Properties predicted by machine learning for materials that may not exist (not calculations).

Q: What does ML-r2SCAN with spin–orbit coupling give for Bi6ScLa2K9S18 [R3c]?
A: The magnitude of the valence-band spin splitting is 1.65 meV.